Machine-learning estimates, not calculations

| Crystal | Theory | Remark | Interfacial work of separation [J/m2] |
|---|---|---|---|
| Fd-3m LaRu2(100) on F-43m GaAs(100) | ML-r2SCAN+rVV10 | this method failed a lab check: work of separation | 3.48 |
| Sc(0001) on top of InTaO₄(−111) | ML-r2SCAN+rVV10 | this method failed a lab check: a work of adhesion's change between two substrates | 3.7 |
| R-3m Bi2Te2Se(0001) on C2/c SrSiO3(10-1) | ML-r2SCAN+rVV10 | - | 0.27 |
| Hf(0001) (P6₃/mmc) deposited on SrMg₂Sb₂(10-11) (P-3m1) | ML-r2SCAN+rVV10 | this method failed a lab check: work of separation | 1.5 |